Nb$_{21}$S$_{8}$(110) (I4/m) on top of MgPdF$_{6}$(01$\bar{1}$2) (R$\bar{3}$) was studied in ML-r2SCAN+rVV10 with HSE06 band edges (remark: this method failed a lab check), where its n-type barrier height equals 0.93 eV.

BaAg$_{2}$(112) (Imma) on top of CaTiSiO$_{5}$(100) (P2$_{1}$/c) was studied in ML-r2SCAN+rVV10 with HSE06 band edges (remark: this method failed a lab check), where its n-type barrier height equals 0.36 eV.

CuSe$_{2}$(101) (Pnnm) on top of HgCdTe$_{2}$(100) (P$\bar{4}$m2) [zincblende (110)] was studied in ML-r2SCAN+rVV10 with HSE06 band edges (remark: this method failed a lab check), where its n-type barrier height equals 0.11 eV.

CrSb(10$\bar{1}$0) (P6$_{3}$/mmc) on top of CdS(110) (F$\bar{4}$3m) was studied in ML-r2SCAN+rVV10 with HSE06 band edges (remark: this method failed a lab check), where its n-type barrier height equals 0.15 eV.

Mo$_{3}$Si(110) (Pm$\bar{3}$n) on top of MgGeP$_{2}$(100) (I$\bar{4}$2d) was studied in ML-r2SCAN+rVV10 with HSE06 band edges (remark: this method failed a lab check), where its n-type barrier height equals 1.10 eV.

TiAl(110) (P4/mmm) on top of Pb$_{2}$O$_{3}$(10$\bar{1}$) (P2$_{1}$/c) was studied in ML-r2SCAN+rVV10 with HSE06 band edges (remark: this method failed a lab check), where its n-type barrier height equals 0.18 eV.

Within ML-r2SCAN+rVV10 with HSE06 band edges, TaRu(110) (P4/mmm) on top of BaAu$_{2}$O$_{4}$(112) (I4$_{1}$/a) (remark: this method failed a lab check) is found to have an n-type barrier height of 1.20 eV.

Within ML-r2SCAN+rVV10 with HSE06 band edges, HfSi(210) (Pnma) on top of In$_{4}$Se$_{3}$(010) (Pnnm) (remark: this method failed a lab check) is found to have an n-type barrier height of 0.10 eV.

Pnma IrSi(011) on P4/nmm LiOH(001) was studied in ML-r2SCAN+rVV10 with HSE06 band edges (remark: this method failed a lab check), where its n-type barrier height equals 2.32 eV.

Within ML-r2SCAN+rVV10 with HSE06 band edges, C(0001) (P6$_{3}$/mmc) on top of Ta$_{2}$O$_{5}$(100) (C2/c), lattice match 2 (remark: this method failed a lab check) is found to have an n-type barrier height of 0.46 eV.

Within ML-r2SCAN+rVV10 with HSE06 band edges, Y$_{2}$BiO$_{2}$(001) (I4/mmm) on top of GaBO$_{3}$(10$\bar{1}$4) (R$\bar{3}$c) (remark: this method failed a lab check) is found to have an n-type barrier height of 1.21 eV.

Within ML-r2SCAN+rVV10 with HSE06 band edges, PtIn$_{2}$(110) (Fm$\bar{3}$m) on top of Cs$_{2}$HgO$_{2}$(110) (I4/mmm), lattice match 2 (remark: this method failed a lab check) is found to have an n-type barrier height of 0.80 eV.

Ag(111) (Fm$\bar{3}$m) on top of UO$_{3}$(110) (Pm$\bar{3}$m) was studied in ML-r2SCAN+rVV10 with HSE06 band edges (remark: this method failed a lab check), where its n-type barrier height equals 0.47 eV.

Within ML-r2SCAN+rVV10 with HSE06 band edges, P63/mmc Ti2AlN(10-10) on I-42m Cu2HgSiTe4(001) (remark: this method failed a lab check) is found to have an n-type barrier height of 0.30 eV.

SrTl(100) (Pm$\bar{3}$m) on top of HfS$_{3}$(001) (P2$_{1}$/m) was studied in ML-r2SCAN+rVV10 with HSE06 band edges (remark: this method failed a lab check), where its n-type barrier height equals 0.09 eV.

Within ML-r2SCAN+rVV10 with HSE06 band edges, Hf$_{5}$Te$_{4}$(100) (I4/m) on top of GaN(11$\bar{2}$0) (P6$_{3}$mc) (remark: this method failed a lab check) is found to have an n-type barrier height of 0.89 eV.